At the ML-BEEF-vdW, on RPBE's structures level, the (102) surface of orthorhombic lanthanum gold arsenide (LaAuAs) (Pmmn, No. 59) shows an energy of adsorption Ead of hydrogen at the BEEF-vdW level of -0.18 eV.
At the ML-HSE06 level, Zn substituting for Ti in monoclinic barium orthotitanate (remark: further charges may be stable) shows an E(0/-1) - E_VBM of 1.51 eV.
At the ML-r2SCAN with HSE06 band edges level, PdZn/GaN(0001) (remark: this method failed a lab check) shows a barrier height ΦBn of 1.23 eV.
At the ML-HSE06 level, amorphous Si64Ta36 oxynitride with 31% N (remark: a learned potential made the glass) shows a predicted Eg including tail states of 3.33 eV.
According to ML-r2SCAN+rVV10 with HSE06 band edges, MgSe2(100) deposited on ScN(100) has a barrier height for holes going from the film to the substrate of -1.01 eV.
According to ML-r2SCAN+rVV10 with HSE06 band edges, K3OI(100) deposited on ZnSe(100) has a barrier height for holes going from the film to the substrate of 0.09 eV.
At the ML-r²SCAN level, W substituting for Hf in tetragonal hafnium germanate (I41/amd, No. 141) (remark: further charges may be stable) shows an E(0/-1) - E_VBM of 5.06 eV.
According to ML-r²SCAN, tetragonal rhenium antimonide (Re3Sb7) (I4/mmm, No. 139) has a bulk resistivity at room temperature of 113 μΩ-cm.